Predictions of a model fitted to DFT for real and hypothetical materials (not first-principles results).

Calculations on W(110) on WO3(010) (monoclinic tungsten trioxide structure) with ML-r²SCAN+rVV10 (remark: this method failed a lab check) yield an adhesion energy Wad (capped at twice the metal's surface energy) of 1.6 J m-2.